Surrogate-model predictions

compound, symmetry, system, functional, remark, result
GaAs, -, defect pair of Hf replacing Ga and Li replacing Ga, ML-predicted HSE, -, binding energy (positive if they attract) (Hf_Ga(+1) + Li_Ga(-2) → Hf_Ga–Li_Ga(-1)) 0.67 eV
A-La2O3, -, defect pair of Cl replacing O and Y replacing La, estimated HSE, -, binding energy (positive if they attract) (Cl_O(+3) + Y_La(0) → Cl_O–Y_La(+3)) 0.42 eV
diamond-cubic Ge, Fd-3m, F on Ge's site next to interstitial Fe, estimated HSE, -, binding energy (positive if they attract) (F_Ge(-1) + Fe_i(0) → F_Ge–Fe_i(-1)) 1.37 eV
rhombohedral perovskite LaAlO3, -, defect pair of Be replacing La and Ga replacing Al, surrogate HSE, -, binding energy (positive if they attract) (Be_La(-3) + Ga_Al(0) → Be_La–Ga_Al(-3)) 0.18 eV
GaSb, -, defect pair of Ge replacing Ga and a Sb-site vacancy, ML-HSE, -, binding energy (positive if they attract) (Ge_Ga(+1) + v_Sb(+1) → Ge_Ga–v_Sb(+2)) 0.28 eV
α-Al2O3, R-3c, defect pair of Cl at an interstitial site and vanadium at an interstitial site, ML-predicted HSE, shallow levels aren't counted, transition level above valence band (+4/+3) 1.59 eV
HfO2, Pca21, defect pair of Ca replacing Hf and Fe at an interstitial site, ML-estimated HSE, shallow levels aren't counted, transition level above valence band (-1/-2) 4.07 eV
monoclinic Ga2O3, -, defect pair of La replacing Ga and Si replacing Ga, surrogate HSE, -, binding energy (positive if they attract) (Fermi level at the conduction band's bottom) 0.16 eV
monoclinic ZrO2, P21/c, Cu on Zr's site next to Hf on Zr's site, surrogate HSE, shallow levels aren't counted, transition level below conduction band (-1/-2) 3.24 eV
3C-SiC, F-43m, P on Si's site next to interstitial Fe, estimated HSE, -, binding energy (positive if they attract) (between neutral defects) 0.05 eV
InP, -, defect pair of B replacing In and C replacing P, ML-predicted HSE, -, binding energy (positive if they attract) (B_In(0) + C_P(-1) + 3 h⁺ → B_In–C_P(+2)) -0.1 eV
2H-WSe2, -, defect pair of Ca replacing W and Si replacing W, ML-estimated HSE, shallow levels aren't counted, transition level below conduction band (-2/-3) 0.13 eV